Machine-learning estimates, not calculations

I-42m V3S(110) on an I-42d CdSiAs2(110) substrate by ML-estimated r2SCAN+rVV10 (remark: this method failed a lab check: work of separation) => work of separation per unit area 1.8 J m-2
Y2Si2O7(111) covered by La(111) by ML-estimated r2SCAN+rVV10 (remark: this method failed a lab check: a work of adhesion's change between two substrates) => interface separation energy 1.3 J m-2
P-62m TaN(10-11) on a Pm-3m VTc(100) substrate by ML-estimated r2SCAN+rVV10 => work of separation per unit area 4.8 J m-2
Cmce Ga(100) on P4/mmm FePt(101) by ML-estimated r2SCAN+rVV10 => work of separation per unit area 3.1 J m-2
P63/mmc Re(10-10) on a Fm-3m SrF2(110) substrate by ML-estimated r2SCAN+rVV10 (remark: this method failed a lab check: work of separation) => work of separation per unit area 0.6 J m-2
Pm-3m ScRh3(100) on a Pa-3 RuS2(100) substrate by ML-estimated r2SCAN+rVV10 (remark: this method failed a lab check: work of separation) => work of separation per unit area 3.1 J m-2
Pnma LaScO3(001) on a Pnma CaSnO3(001) substrate by ML-estimated r2SCAN+rVV10 => work of separation per unit area 3.3 J m-2
P4/mmm TaRu(101) on a P63/mmc Lu(0001) substrate by ML-estimated r2SCAN+rVV10 => work of separation per unit area 3.8 J m-2
P63/mmc Tm(10-10) on a P4mm BaTiO3(110) substrate by ML-estimated r2SCAN+rVV10 (remark: this method failed a lab check: work of separation) => work of separation per unit area 2.7 J m-2
F-43m TbNiSb(110) on a R-3m CaCN2(01-12) substrate by ML-estimated r2SCAN+rVV10 => work of separation per unit area 0.9 J m-2
P4/mmm BaNb4O6(100) on P63/mmc PtSn(10-10) by ML-estimated r2SCAN+rVV10 => work of separation per unit area 2.2 J m-2
I4/mmm NbGa3(001) on a Pnma MoGe2(101) substrate by ML-estimated r2SCAN+rVV10 => work of separation per unit area 2.8 J m-2
MgF2(101) covered by Co(0001) by ML-estimated r2SCAN+rVV10 (remark: this method failed a lab check: a work of adhesion's change between two substrates) => interface separation energy 0.6 J m-2
I4122 CdAs2(100) on a P-1 CaGe2O5(010) substrate by ML-estimated r2SCAN+rVV10 => work of separation per unit area 0.5 J m-2
Pnma Ir2Si(001) on a P4/nmm WO3(001) substrate by ML-estimated r2SCAN+rVV10 (remark: this method failed a lab check: work of separation) => work of separation per unit area 0.9 J m-2
P63/mmc Ti2AlC(0001) on a 4H SiC(10-10) substrate by ML-estimated r2SCAN+rVV10 (remark: this method failed a lab check: work of separation) => work of separation per unit area 4.6 J m-2
P63/mmc Ta2AlC(0001) on a Fm-3m Co(111) substrate by ML-estimated r2SCAN+rVV10 => work of separation per unit area 5.4 J m-2
Pb(001) on BeO(11−20) (wurtzite structure) by ML-estimated r2SCAN+rVV10 (remark: this method failed a lab check: a work of adhesion's change between two substrates) => interface separation energy 0.4 J m-2
Pm-3m TmTl(110) on Fm-3m CoSi2(111) by ML-estimated r2SCAN+rVV10 => work of separation per unit area 2.6 J m-2
P4/nmm ZrS(001) on an I4/mmm Hf3Te2(001) substrate by ML-estimated r2SCAN+rVV10 => work of separation per unit area 0.7 J m-2
Fm-3m Co2FeAl(111) on a R-3m RbTmO2(0001) substrate by ML-estimated r2SCAN+rVV10 (remark: this method failed a lab check: work of separation) => work of separation per unit area 0.4 J m-2
P63/mmc Ti3AlC2(0001) on an I-4 BPO4(100) substrate by ML-estimated r2SCAN+rVV10 (remark: this method failed a lab check: work of separation) => work of separation per unit area 1.9 J m-2
P63/mmc Os(0001) on R-3m Sr3V2O8(0001) by ML-estimated r2SCAN+rVV10 (remark: this method failed a lab check: work of separation) => work of separation per unit area 0.9 J m-2
Pm-3m VRh3(100) on Pnma NaMgF3(010) by ML-estimated r2SCAN+rVV10 (remark: this method failed a lab check: work of separation) => work of separation per unit area 0.9 J m-2